At the ML-DD-RSH-CAM level, arsenic substituting for selenium in orthorhombic Ga$_2$K$_7$SSe$_{15}$ (Cmcm) (remark: further charges may be stable) shows a transition level ε(0/−1) measured from the VBM of 1.51 eV.